According to ML-r²SCAN+rVV10 with HSE06 band edges, a TiC(100) contact to monolayer α-In2Se3 (tetrahedral In down) (remark: this method failed a lab check) has an electron barrier height of 0.55 eV. According to ML-r²SCAN+rVV10 with HSE06 band edges, an Au(111) contact to monolayer GeS (remark: this method failed a lab check) has an electron barrier height of 1.27 eV. According to ML-r²SCAN+rVV10 with HSE06 band edges, a Nb(110) contact to monolayer ZrS2 (remark: this method failed a lab check) has an electron barrier height of 0.60 eV. At the ML-r²SCAN+rVV10 with HSE06 band edges level, a PtTe2 contact to monolayer α-In2Se3 (octahedral In down) (remark: this method failed a lab check) shows an electron barrier height of -0.41 eV. At the ML-r²SCAN+rVV10 with HSE06 band edges level, a Ca2N contact to monolayer phosphorene (remark: this method failed a lab check) shows an electron barrier height of 0.34 eV. According to ML-r²SCAN+rVV10 with HSE06 band edges, monolayer h-BN on Mg(10-10) (remark: this method failed a lab check) has an electron barrier height of 2.19 eV. At the ML-r²SCAN+rVV10 with HSE06 band edges level, monolayer phosphorene on Ru(10-10) (remark: this method failed a lab check) shows an electron barrier height of 0.58 eV. According to ML-r²SCAN+rVV10 with HSE06 band edges, an As(01-12) contact to monolayer HfS2 (remark: this method failed a lab check) has an electron barrier height of 0.25 eV. At the ML-r²SCAN+rVV10 with HSE06 band edges level, an IrTe2 contact to monolayer WSi2N4 (remark: this method failed a lab check) shows an electron barrier height of 1.99 eV. At the ML-r²SCAN+rVV10 with HSE06 band edges level, a RuO2(110) contact to monolayer SnS (remark: this method failed a lab check) shows an electron barrier height of 1.25 eV. According to ML-r²SCAN+rVV10 with HSE06 band edges, a W(110) contact to monolayer WSe2 (remark: this method failed a lab check) has an electron barrier height of 0.77 eV. At the ML-r²SCAN+rVV10 with HSE06 band edges level, monolayer α-In2Se3 (tetrahedral In down) on ZrN(100) (remark: this method failed a lab check) shows an electron barrier height of -0.02 eV. At the ML-r²SCAN+rVV10 with HSE06 band edges level, a Td-WTe2 contact to monolayer WSSe (S side down) (remark: this method failed a lab check) shows an electron barrier height of 0.59 eV. At the ML-r²SCAN+rVV10 with HSE06 band edges level, a TiN(110) contact to monolayer phosphorene (remark: this method failed a lab check) shows an electron barrier height of 0.42 eV. According to ML-r²SCAN+rVV10 with HSE06 band edges, a MoSi2(110) contact to monolayer WSe2 (remark: this method failed a lab check) has an electron barrier height of 0.58 eV. According to ML-r²SCAN+rVV10 with HSE06 band edges, a WSi2(110) contact to monolayer BiOI (remark: this method failed a lab check) has an electron barrier height of -0.58 eV. According to ML-r²SCAN+rVV10 with HSE06 band edges, a Mo(111) contact to monolayer MoSSe (Se side down) (remark: this method failed a lab check) has an electron barrier height of 0.78 eV. At the ML-r²SCAN+rVV10 with HSE06 band edges level, an In(001) contact to monolayer WSSe (Se side down) (remark: this method failed a lab check) shows an electron barrier height of 0.84 eV. According to ML-r²SCAN+rVV10 with HSE06 band edges, monolayer SnO on TaS2 (remark: this method failed a lab check) has an electron barrier height of 3.28 eV. At the ML-r²SCAN+rVV10 with HSE06 band edges level, a Re(0001) contact to monolayer h-BN (remark: this method failed a lab check) shows an electron barrier height of 2.15 eV. According to ML-r²SCAN+rVV10 with HSE06 band edges, a Mo(110) contact to monolayer PbI2 (remark: this method failed a lab check) has an electron barrier height of 1.05 eV. At the ML-r²SCAN+rVV10 with HSE06 band edges level, a MoSi2(110) contact to monolayer α-In2Se3 (tetrahedral In down) (remark: this method failed a lab check) shows an electron barrier height of 0.15 eV. At the ML-r²SCAN+rVV10 with HSE06 band edges level, a Tl(10-10) contact to monolayer SnS (remark: this method failed a lab check) shows an electron barrier height of 0.66 eV. According to ML-r²SCAN+rVV10 with HSE06 band edges, monolayer SnSe on Pt(100) (remark: this method failed a lab check) has an electron barrier height of 0.67 eV.